# Output of a DFT surrogate for known or invented materials

hexagonal Nb4AsAlC2 (space group P-6m2, hexagonal); ML-r²SCAN; sunlight absorbed by an opaque piece 46 %
Y6RuPd5 (space group Cmmm); ML-r²SCAN; sunlight absorbed by an opaque piece 40 %